Formula; Symmetry; System; Method; Remark; Result
Ge4Ni4Sr4ThZn; I4/mmm; (110) slab; ML-r2SCAN+rVV10; -; work function 3.11 eV
Ag4CoF14InNi2; Imma; -; ML-r2SCAN+U; -; effective hole mass 11.6 m0
sodium selenide (Na2Se); Fm-3m; fluorine at the selenium position (F_Se); ML-DD-RSH-CAM; further charges may be stable; transition level ε(+/0) measured from the VBM 3.47 eV
SrAl2(SeO3)4; P-1; -; ML-r2SCAN; without LO-TO splitting; highest Γ-point phonon frequency 900 cm-1
Hg3Mn2S12Sn3Sr; I-4; -; ML-r2SCAN+rVV10; without LO-TO splitting; highest Γ-point phonon frequency 357 cm-1
zinc osmium oxide (Zn2OsO4); P4122; (110) slab; ML-r2SCAN; -; ionization energy 4.74 eV
amorphous Ge13Ga23Te64; -; -; ML-r2SCAN+rVV10; a learned potential made the glass; E-modulus 25.2 GPa
amorphous Si52Y25B23 oxynitride with 58% N; -; -; ML-r2SCAN with HSE06's shift; "a learned potential made the glass; this method failed a lab check"; predicted Tauc gap 4.44 eV
non-crystalline Zr–Y–Al–Ba–O (16.2 at.% Zr, 8.3 at.% Y, 8.3 at.% Al, 4.9 at.% Ba and 62.3 at.% O); -; -; ML-r2SCAN+rVV10; a learned potential made the glass; volumetric mass density 4.95 g/cm³
manganese rhodium oxide (Mn3Rh2O6); R-3; -; ML-DD-r2SCANH; -; predicted band gap E_g 2.25 eV
orthorhombic PbZrO3(001) on top of cubic C(110), lattice match 2; -; -; ML-r2SCAN+rVV10 with HSE06 band edges; -; barrier height for holes going from the film to the substrate -0.51 eV
O in Al at 800 K; -; -; ML-r2SCAN; -; Gibbs free energy of grain boundary segregation -0.30 eV
cesium manganese phosphide (CsMnP); P4/nmm; -; ML-r2SCAN+rVV10; -; effective hole mass 0.85 m0
sodium monouranate (Na2UO4); Pccn; -; ML-HSE06; -; high-frequency dielectric constant ε_∞ 3.30
ytterbium copper oxide (YbCuO3); Pnma; (100) slab; ML-r2SCAN+U; -; ionization energy 6.35 eV
strontium hafnium nitride (Sr7HfN6); I-42m; -; ML-r2SCAN; -; effective hole mass 3.19 m0
F7Rb3Si; P4/mbm; -; ML-r2SCAN; -; shear modulus of elasticity 15.0 GPa
B2BiO8Sb; P3121; -; ML-r2SCAN; -; r2SCAN high-frequency relative permittivity 4.34
Pd3Pb contact to GaAs(110); -; -; ML-r2SCAN with HSE06 band edges; this method failed a lab check; n-type SBH 0.69 eV
ordered Na2Sr2Zr0.5Ti0.5O5; P4; -; ML-r2SCAN+U; -; predicted band gap E_g 3.86 eV
intermetallic ZrNb5; P-3m1; (0001) slab; ML-r2SCAN; -; work function 3.49 eV
GaAs0.25Sb0.75/In0.4375Al0.5Ga0.0625As0.75Sb0.25 heterojunction (substrate: Hg0.0625Cd0.9375S(001)); -; -; ML-HSE06 with spin–orbit coupling; this method failed a lab check; barrier height for electrons going from the first layer to the second layer -0.09 eV
non-crystalline Te–Sc–La–O–N (19.2 at.% Te, 16 at.% Sc, 4.8 at.% La, 41.5 at.% O and 18.6 at.% N); -; -; ML-HSE06; a learned potential made the glass; predicted band gap including tail states 3.03 eV
bilayer TaZn2Te3; -; -; ML-r2SCAN+rVV10; this method failed a lab check; interfacial work of separation 0.317 J/m^2
Ag2As3Mg3O12; P1; -; ML-r2SCANh; without LO-TO splitting; highest Γ-point phonon frequency 888 cm-1
calcium zinc copper oxide (Ca2ZnCuO4); P3121; -; ML-HSE06; -; predicted band gap E_g 3.20 eV
a-SiO2/a-HfO2 interface with HoO_x interlayer (Ho dose 10.9×10¹⁴ cm⁻²); -; -; ML-r2SCAN; "a learned potential made the glass; this method failed a lab check; the HfO2 is largely crystalline"; gate threshold voltage shift -0.340 V
Mo8Cu; I4/mmm; -; ML-r2SCAN; -; formation enthalpy 0.10 eV per atom
ordered Zr0.5Ti0.5O2; I41/amd; (101) slab; ML-RPBE; -; DFT-RPBE adsorption energy E_ads of H 0.77 eV
Al3Ga2O11SrTa; P63mc; (10-12) slab; ML-r2SCAN; -; specific surface energy 1.52 J/m^2
Gd4Ge5Mg2Mn2Zn6; C2/m; -; ML-r2SCAN; -; orientation-averaged linear expansion coefficient α(300 K) 15.1 10⁻⁶/K
tungsten (W); -; Sc at infinite dilution; ML-r2SCAN; -; dissolution energy from the elemental solute 0.17 eV